Estimates, from a fitted model

For each compound: ML-estimated heat conductivity [W/(m K)]; ML-estimated bulk modulus K [GPa]
TaAg$_7$O$_6$ (tantalum silver oxide) | 0.9, 87
intermetallic Ho$_2$BaPb | 1.3, 36.6
Li$_2$Hg$_3$Pd$_2$O$_8$ (lithium mercury palladium oxide) | 2.7, 86
V$_2$Al$_6$P$_2$O$_{17}$ | 4.1, 127
MgIn$_6$O$_{10}$ (magnesium indium oxide) (Fd$\bar{3}$m) | 9, 167
titanium(IV) nitride (Ti$_3$N$_4$) | 7.1, 252
Mg8Sn3Si | 3.8, 44.9
Bi$_2$AgNdSe$_4$S | 0.50, 48.2
Gd$_2$O$_7$Tc$_2$ | 3.2, 178
PdNb$_2$ZrSe$_2$S$_6$ | 3.8, 48.4
YTiP | 11, 99
Al$_3$SiBr$_4$Cl$_9$ | 0.76, 9.6
WRb$_3$S$_3$ClO | 0.67, 16.1
Sr0.6Mg0.4TiO3 | 3.9, 170
Mn$_{0.2}$Ce$_{1.8}$CdGe$_2$ (manganese cerium cadmium germanide) | 1.3, 72
MoRu$_2$P$_{12}$ (molybdenum ruthenium phosphide) | 13, 160
Cr2Fe2GeTe6 | 1.4, 37.0
NaTl2I3 | 0.28, 15.6
Cr$_{0.04}$V$_{1.96}$PdO$_4$ (chromium vanadium palladium oxide) | 5.5, 176
Ca$_3$GaSb$_3$ (calcium gallium antimonide) | 1.5, 41.3
KAlTe2 | 1.2, 20.0
SeCF$_3$ | 1.7, 9.4
WTi$_4$Gd$_2$Ca$_6$O$_{19}$ | 1.9, 162
LiCdBi | 2.5, 39.4